Surrogate-model predictions

{"formula": "rhombohedral LaAlO3", "case": "first-neighbour pair formed by Re substituting for La and a single La vacancy", "xc": "ML-predicted HSE06", "E_B (neutral) [eV]": 7.56}